Neural-network predictions for known or invented materials (not first-principles results).

ML-HSE06 run on Hf7ZrO16 (space group P1), Dy_Hf defect (remark: further charges may be stable; 4f levels left out) finished: (0/-1) level relative to the valence band maximum = 0.6 eV
ML-r2SCAN+rVV10 with HSE06 band edges run on GaSe (space group P6_3/mmc), I_Se defect (remark: further charges may be stable) finished: (0/-1) level relative to the valence band maximum = 1.4 eV
ML-r2SCAN+rVV10 with HSE06 band edges run on RbBiH2Cl8 (space group C2/c), Bi_i defect (remark: further charges may be stable) finished: (0/-1) level relative to the valence band maximum = 3.1 eV
ML-DD-RSH-CAM run on Ga2AlN3 (space group Imm2), N_Al defect (remark: further charges may be stable) finished: (0/-1) level relative to the valence band maximum = 2.9 eV
ML-r2SCAN+rVV10 with HSE06 band edges run on Mg4Te3S (space group Pmn2_1), Br_S defect (remark: further charges may be stable) finished: (0/-1) level relative to the valence band maximum = 3.1 eV
ML-HSE06 run on CoGaSe3 (space group Pnma), Va_Co defect (remark: further charges may be stable) finished: (0/-1) level relative to the valence band maximum = 0.6 eV
ML-r2SCAN with HSE06 band edges run on YSeF (space group R-3m), interstitial Y (remark: further charges may be stable) finished: (0/-1) level relative to the valence band maximum = 2.9 eV
ML-HSE06 run on Li3BO3 (space group P2_1/c), N_O defect (remark: further charges may be stable) finished: (0/-1) level relative to the valence band maximum = 3.2 eV
ML-HSE06 run on SrGa2O4 (space group P2_1/c), Va_Sr defect (remark: further charges may be stable) finished: (0/-1) level relative to the valence band maximum = 1.2 eV
ML-HSE06 run on ScTaO4 (space group Pnc2), B_Ta defect (remark: further charges may be stable) finished: (0/-1) level relative to the valence band maximum = 1.6 eV
ML-HSE06 run on Cu2ZnGeS4 (space group I-4), Li_Zn defect (remark: further charges may be stable) finished: (0/-1) level relative to the valence band maximum = 0.1 eV
ML-r2SCAN+rVV10 with HSE06 band edges run on Rb6AlP3 (space group Cm), P_i defect (remark: further charges may be stable) finished: (0/-1) level relative to the valence band maximum = 0.8 eV
ML-HSE06 run on SrTl2SnS4 (space group I222), Tl vacancy (remark: further charges may be stable) finished: (0/-1) level relative to the valence band maximum = 0.0 eV
ML-HSE06 run on AgGaP2Se6 (space group P-31c), Sb_Se defect (remark: further charges may be stable) finished: (0/-1) level relative to the valence band maximum = 1.0 eV
ML-HSE06 run on Ti3O3N2 (space group P32), N on Ti's site (remark: further charges may be stable) finished: (0/-1) level relative to the valence band maximum = 1.7 eV
ML-DD-RSH-CAM run on Sr2N2Se (space group I4_1/amd), Si_N defect (remark: further charges may be stable) finished: (0/-1) level relative to the valence band maximum = 1.6 eV